Estimates for ideal, clean interfaces

V(110) (Im-3m) deposited on Zr$_{2}$Ni(211) (I4/mcm) was studied in ML-predicted r²SCAN+rVV10, where its work of separation equals 4.1 J/m².
Within ML-predicted r²SCAN+rVV10, TiIr$_{3}$(100) (Pm-3m) deposited on ZnSnP$_{2}$(110) (I-42d) (remark: this method failed a lab check: work of separation) is found to have a work of separation of 3.7 J/m².